Estimates from a network trained on simulations for possibly hypothetical materials (not calculations).

Task: estimate the ML-r2SCAN+rVV10 result for amorphous B0.522N0.478:H (8 at.% H, mass density 2.896 g cm⁻³) (remark: a learned potential made the glass).
Answer: formation energy E_f -0.80 eV atom⁻¹

Q: What does ML-r2SCAN+rVV10 give for amorphous In-Mg-Zr-O (cation ratio In:Mg:Zr = 52:31:17) (remark: a learned potential made the glass)?
A: The formation energy E_f is -2.44 eV atom⁻¹.

Task: estimate the ML-r2SCAN+rVV10 result for amorphous (Te0.72Si0.28)O2 (remark: a learned potential made the glass).
Answer: formation energy E_f -1.58 eV atom⁻¹

Q: What does ML-r2SCAN+rVV10 give for amorphous Si33.6Y6.9O23.8N35.7 (remark: a learned potential made the glass)?
A: The formation energy E_f is -1.92 eV atom⁻¹.

Q: What does ML-r2SCAN+rVV10 give for amorphous As24In35Se41 (remark: a learned potential made the glass)?
A: The formation energy E_f is -0.36 eV atom⁻¹.

Q: What does ML-r2SCAN+rVV10 give for amorphous Ti-Al-La-O (cation ratio Ti:Al:La = 37:35:28) (remark: a learned potential made the glass)?
A: The formation energy E_f is -3.46 eV atom⁻¹.

Task: estimate the ML-r2SCAN+rVV10 result for amorphous Ti-Al-Nb-O (cation ratio Ti:Al:Nb = 70:22:8) (remark: a learned potential made the glass).
Answer: formation energy E_f -3.25 eV atom⁻¹

Q: What does ML-DFT-r2SCAN give for amorphous molybdenum-nickel-zirconium (76 at.% Mo, 16 at.% Ni and 8 at.% Zr) (remark: a learned potential made the glass)?
A: The formation energy E_f is 0.23 eV atom⁻¹.

Q: What does ML-r2SCAN+rVV10 give for amorphous B/Ti-doped Al2O3 (10 cation % B and 8 cation % Ti) (remark: a learned potential made the glass)?
A: The formation energy E_f is -3.15 eV atom⁻¹.

Q: What does ML-r2SCAN+rVV10 give for amorphous Nb-La-Si-O (cation ratio Nb:La:Si = 57:38:5) (remark: a learned potential made the glass)?
A: The formation energy E_f is -3.25 eV atom⁻¹.

Q: What does ML-r2SCAN+rVV10 give for amorphous Zr33.7Al2.9O46.2N17.1 (remark: a learned potential made the glass)?
A: The formation energy E_f is -3.06 eV atom⁻¹.

Task: estimate the ML-r2SCAN+rVV10 result for amorphous molybdenum-silicon-carbon-hydrogen (27 at.% Mo, 29 at.% Si, 22 at.% C and 22 at.% H, mass density 2.138 g cm⁻³) (remark: a learned potential made the glass).
Answer: formation energy E_f 0.15 eV atom⁻¹

Task: estimate the ML-r2SCAN+rVV10 result for MgOxNy glass (O:N = 61:39) (remark: a learned potential made the glass).
Answer: formation energy E_f -1.77 eV atom⁻¹

Task: estimate the ML-r2SCAN+rVV10 result for amorphous IGTO (Sn:In:Ga = 81:10:9) (remark: a learned potential made the glass).
Answer: formation energy E_f -1.76 eV atom⁻¹

Q: What does ML-r2SCAN+rVV10 give for amorphous Hf15.5Al13.5Y7.9Si2.8O44.1N16.3 (remark: a learned potential made the glass)?
A: The formation energy E_f is -2.97 eV atom⁻¹.

Q: What does ML-r2SCAN+rVV10 give for HfBOxNy glass (Hf:B = 88:12, O:N = 37:63) (remark: a learned potential made the glass)?
A: The formation energy E_f is -2.34 eV atom⁻¹.

Task: estimate the ML-r2SCAN+rVV10 result for amorphous titanium-tellurium-sulfur (22 at.% Ti, 74 at.% Te and 4 at.% S) (remark: a learned potential made the glass).
Answer: formation energy E_f -0.28 eV atom⁻¹

Task: estimate the ML-r2SCAN+rVV10 result for amorphous germanium-selenium-sulfur (32 at.% Ge, 35 at.% Se and 33 at.% S) (remark: a learned potential made the glass).
Answer: formation energy E_f -0.22 eV atom⁻¹

Task: estimate the ML-r2SCAN+rVV10 result for amorphous Hf16.2Sc13.8Zr10.6O29.7N29.7 (remark: a learned potential made the glass).
Answer: formation energy E_f -2.71 eV atom⁻¹

Task: estimate the ML-r2SCAN+rVV10 result for amorphous Mg oxynitride with 87% N (remark: a learned potential made the glass).
Answer: formation energy E_f -0.98 eV atom⁻¹

Q: What does ML-r2SCAN+rVV10 give for amorphous Zn86W14 oxide (remark: a learned potential made the glass)?
A: The formation energy E_f is -1.73 eV atom⁻¹.

Task: estimate the ML-r2SCAN+rVV10 result for amorphous niobium-germanium-selenium (28 at.% Nb, 10 at.% Ge and 62 at.% Se) (remark: a learned potential made the glass).
Answer: formation energy E_f -0.60 eV atom⁻¹

Q: What does ML-r2SCAN+rVV10 give for amorphous Na74Ta26 oxide (remark: a learned potential made the glass)?
A: The formation energy E_f is -2.42 eV atom⁻¹.

Task: estimate the ML-r2SCAN+rVV10 result for amorphous Ge29In33Ga38 (remark: a learned potential made the glass).
Answer: formation energy E_f 0.11 eV atom⁻¹

Task: estimate the ML-r2SCAN+rVV10 result for amorphous Si/B-doped Al2O3 (8 cation % Si and 8 cation % B) (remark: a learned potential made the glass).
Answer: formation energy E_f -3.13 eV atom⁻¹

Task: estimate the ML-r2SCAN+rVV10 result for amorphous Ge67Te24S9 (remark: a learned potential made the glass).
Answer: formation energy E_f 0.10 eV atom⁻¹

Task: estimate the ML-DFT-r2SCAN result for amorphous palladium-yttrium-nitrogen (41 at.% Pd, 22 at.% Y and 37 at.% N) (remark: a learned potential made the glass).
Answer: formation energy E_f -0.56 eV atom⁻¹

Q: What does ML-r2SCAN+rVV10 give for amorphous Ge-Ba-O (cation ratio Ge:Ba = 63:37) (remark: a learned potential made the glass)?
A: The formation energy E_f is -2.27 eV atom⁻¹.

Task: estimate the ML-r2SCAN+rVV10 result for amorphous Zr45Hf33Lu14Si8 oxynitride with 77% N (remark: a learned potential made the glass).
Answer: formation energy E_f -2.11 eV atom⁻¹

Q: What does ML-r2SCAN+rVV10 give for amorphous C:H (51 at.% H, mass density 1.536 g cm⁻³) (remark: a learned potential made the glass)?
A: The formation energy E_f is 0.05 eV atom⁻¹.

Q: What does ML-r2SCAN+rVV10 give for amorphous Zn-Bi-Ti-O (cation ratio Zn:Bi:Ti = 52:31:17) (remark: a learned potential made the glass)?
A: The formation energy E_f is -1.84 eV atom⁻¹.

Q: What does ML-r2SCAN+rVV10 give for amorphous Ta55Zr45 oxide (remark: a learned potential made the glass)?
A: The formation energy E_f is -3.30 eV atom⁻¹.